Surrogate-model predictions

- zinc telluride (ZnTe), Pd(i) diffusion, singly positive: ML-estimated HSE06 migration barrier 0.29 eV
- gallium arsenide (GaAs), complex formed by the F interstitial and an As vacancy defect: ML-estimated HSE06 pair binding energy (neutral defects, energy released on pairing) 2.46 eV
- alpha-quartz SiO2 [P3221], Ca on Si's site next to interstitial H: ML-predicted HSE06 pair binding energy (Ca(Si)^-1 + H(i)^+1 → (Ca(Si)–H(i))^0, energy released on pairing) 2.79 eV
- 3C-silicon carbide, complex formed by the Fe interstitial and antisite C on the Si sublattice: estimated HSE06 (remark: shallow levels aren't counted) trap level E_t − E_v (+1/+2) 1 eV
- c-boron nitride, complex formed by the Mn interstitial and a Si-on-B substitution: ML-predicted HSE06 pair binding energy (Si(B)^0 + Mn(i)^-1 → (Si(B)–Mn(i))^-1, energy released on pairing) 1.82 eV
- HfSiO4 [I41/amd], W migration by the interstitial mechanism, zircon-type, charge 0: surrogate r2SCAN migration barrier 1.25 eV
- wurtzite GaN [P63mc], As on N's site next to N on Ga's site: ML-HSE06 pair binding energy (As(N)^0 + N(Ga)^0 → (As(N)–N(Ga))^0, energy released on pairing) 1.96 eV
- 2H-MoS2 [P63/mmc], Al on Mo's site next to Cl on S's site: ML-HSE06 pair binding energy (Al(Mo)^-2 + Cl(S)^0 → (Al(Mo)–Cl(S))^-2, energy released on pairing) 1.6 eV
- monoclinic hafnium oxide, complex formed by the Cu interstitial and a Re-on-Hf substitution: surrogate HSE06 (remark: shallow levels aren't counted) trap level E_t − E_v (+3/+4) 1.87 eV
- m-zirconia, complex formed by the Cu interstitial and a C-on-O substitution: ML-estimated HSE06 pair binding energy (neutral defects, energy released on pairing) 3.27 eV
- HZO (HfZrO4) [Pc], complex formed by a Si-on-Zr substitution and a C-on-O substitution, alloy in an ordered configuration: ML-predicted HSE06 pair binding energy (C(O)^-2 + Si(Zr)^0 → (C(O)–Si(Zr))^-2, energy released on pairing) 1 eV
- silicon (Si), complex formed by a substitutional W atom and a substitutional Pt atom: ML-HSE06 (remark: shallow levels aren't counted) trap level E_t − E_v (+1/+2) 0.23 eV
- beta-gallium oxide, complex formed by the Cl interstitial and the C interstitial: ML-predicted HSE06 (remark: shallow levels aren't counted) trap level E_t − E_v (+1/+2) 2.18 eV
- rock-salt zirconium nitride, diffusion of the Zn(N)-Vac(N) complex: ML-estimated r2SCAN migration barrier 3.6 eV
- hexagonal lanthanum oxide, complex formed by antisite O on the La sublattice and a Nb-on-La substitution: surrogate HSE06 (remark: shallow levels aren't counted) trap level E_t − E_v (-5/-4) 4.44 eV
- rutile germanium dioxide [P4_2/mnm], complex formed by a P-on-O substitution and an Al-on-Ge substitution: surrogate HSE06 (remark: shallow levels aren't counted) trap level E_t − E_v (+4/+6) 0.23 eV